Estimated by a model fitted to DFT

ML-predicted HSE06 predicts that the Be-Cl pair (Be_In–Cl_i) in zinc-blende InP (space group F-43m) has a binding energy (positive if they attract) (Be_In(-1) + Cl_i(0) → Be_In–Cl_i(-1)) of 0.57 eV.

ML-predicted r2SCAN gives migration of the Cr interstitial in wurtzite ZnO (+1 charge state) a migration barrier of 0.63 eV.